Mg₂Te₃O₉(211̄) surface (space group #14) by ML-r2SCAN → surface energy 0.7 J/m²
CdGeO₃(0001) surface (space group #148) by ML-r2SCAN+U → surface energy 0.8 J/m²
CaGaP(210) surface (space group #62) by ML-r2SCAN → surface energy 0.6 J/m²
Y3GeO5(OH)3 (space group P21/m), (10-1) surface by ML-r2SCAN → surface energy 0.8 J/m²